Neural-network predictions for possibly hypothetical materials (not simulated directly).

ML-HSE06 + spin-orbit coupling run on InGaAs (6.25% In)/In0.375Al0.625As0.9375Sb0.0625 heterojunction on a (001) GaAs substrate (remark: this method failed a lab check) finished: conduction-band edge of the second layer above that of the first layer = 0.3 eV
ML-HSE06 + spin-orbit coupling run on In0.375Al0.625As0.625P0.375/GaAsSb (6.25% Sb) heterojunction on a (001) GaAs substrate (remark: this method failed a lab check) finished: conduction-band edge of the second layer above that of the first layer = -0.2 eV
ML-HSE06 + spin-orbit coupling run on AlAs/CdMgS (25% Cd) heterojunction on a (001) Si substrate (remark: this method failed a lab check) finished: conduction-band edge of the second layer above that of the first layer = -0.1 eV
ML-HSE06 + spin-orbit coupling run on InP/Ge heterojunction on a (001) Si0.75Ge0.25 substrate (remark: this method failed a lab check) finished: conduction-band edge of the second layer above that of the first layer = 0.2 eV
ML-HSE06 + spin-orbit coupling run on Al0.9375Ga0.0625As0.625P0.375/InAlAs (56.25% In) heterojunction on a (110) GaAs substrate (remark: this method failed a lab check) finished: conduction-band edge of the second layer above that of the first layer = -0.1 eV
ML-HSE06 + spin-orbit coupling run on In0.6875Al0.3125As0.5625Sb0.4375/GaSb on InP(001) (remark: this method failed a lab check) finished: conduction-band edge of the second layer above that of the first layer = 0.4 eV
ML-HSE06 + spin-orbit coupling run on GaAsSb (31.25% Sb)/AlGaP (31.25% Al) heterojunction on a (001) AlAs0.6875P0.3125 substrate (remark: this method failed a lab check) finished: conduction-band edge of the second layer above that of the first layer = -0.1 eV
ML-HSE06 + spin-orbit coupling run on InGaAs (43.75% In)/InGaAs (25% In) heterojunction on a (001) InP substrate (remark: this method failed a lab check) finished: conduction-band edge of the second layer above that of the first layer = 0.0 eV
ML-HSE06 + spin-orbit coupling run on InGaP (6.25% In)/AlGaAs (25% Al) heterojunction on a (001) GaAs substrate (remark: this method failed a lab check) finished: conduction-band edge of the second layer above that of the first layer = 0.1 eV
ML-HSE06 + spin-orbit coupling run on GaAs/ZnSSe (87.5% Se) heterojunction on a (001) GaAs substrate (remark: this method failed a lab check) finished: conduction-band edge of the second layer above that of the first layer = 0.1 eV
ML-HSE06 + spin-orbit coupling run on InAlAs (62.5% In)/AlGaSb (93.75% Al) heterojunction on a (001) In0.75Al0.25As substrate (remark: this method failed a lab check) finished: conduction-band edge of the second layer above that of the first layer = 0.7 eV
ML-HSE06 + spin-orbit coupling run on In0.625Ga0.375As0.0625P0.9375/ZnSe on InP(001) (remark: this method failed a lab check) finished: conduction-band edge of the second layer above that of the first layer = 0.2 eV
ML-HSE06 + spin-orbit coupling run on InGaP (56.25% In)/In0.25Al0.75P0.5Sb0.5 heterojunction on a (001) In0.8125Al0.1875As substrate (remark: this method failed a lab check) finished: conduction-band edge of the second layer above that of the first layer = 0.4 eV
ML-HSE06 + spin-orbit coupling run on In0.4375Al0.5625As0.5Sb0.5/GaAsSb (56.25% Sb) heterojunction on a (001) InP substrate (remark: this method failed a lab check) finished: conduction-band edge of the second layer above that of the first layer = -0.3 eV
ML-HSE06 + spin-orbit coupling run on ZnCdSe (50% Zn)/In0.125Al0.8125Ga0.0625As0.5625Sb0.4375 heterojunction on a (001) InP substrate (remark: this method failed a lab check) finished: conduction-band edge of the second layer above that of the first layer = 0.8 eV
ML-HSE06 + spin-orbit coupling run on Al0.125Ga0.875As0.5Sb0.5/HgCdS (56.25% Hg) heterojunction on a (001) GaAs substrate (remark: this method failed a lab check) finished: conduction-band edge of the second layer above that of the first layer = -1.2 eV
ML-HSE06 + spin-orbit coupling run on MgS/AlGaAs (81.25% Al) heterojunction on a (001) GaAs substrate (remark: this method failed a lab check) finished: conduction-band edge of the second layer above that of the first layer = -0.1 eV
ML-HSE06 + spin-orbit coupling run on In0.375Al0.5625Ga0.0625P/GaAs heterojunction on a (001) GaAs substrate (remark: this method failed a lab check) finished: conduction-band edge of the second layer above that of the first layer = -0.1 eV
ML-HSE06 + spin-orbit coupling run on ZnCdSe (37.5% Zn)/In0.125Al0.1875Ga0.6875Sb heterojunction on a (001) In0.375Al0.625As substrate (remark: this method failed a lab check) finished: conduction-band edge of the second layer above that of the first layer = 0.7 eV
ML-HSE06 + spin-orbit coupling run on Si0.78125Ge0.09375Sn0.125/InAlAs (12.5% In) heterojunction on a (001) GaAs substrate (remark: this method failed a lab check) finished: conduction-band edge of the second layer above that of the first layer = 0.4 eV
ML-HSE06 + spin-orbit coupling run on Zn0.9375Mg0.0625Se/In0.625Ga0.375As0.125P0.875 on InP(001) (remark: this method failed a lab check) finished: conduction-band edge of the second layer above that of the first layer = -0.3 eV
ML-HSE06 + spin-orbit coupling run on GaP/AlAs on GaP(001) (remark: this method failed a lab check) finished: conduction-band edge of the second layer above that of the first layer = -0.5 eV
ML-HSE06 + spin-orbit coupling run on InGaP (56.25% In)/MgSSe (18.75% Se) heterojunction on a (001) GaAs substrate (remark: this method failed a lab check) finished: conduction-band edge of the second layer above that of the first layer = 0.5 eV
ML-HSE06 + spin-orbit coupling run on ZnS/InP heterojunction on a (001) ZnSe substrate (remark: this method failed a lab check) finished: conduction-band edge of the second layer above that of the first layer = -0.4 eV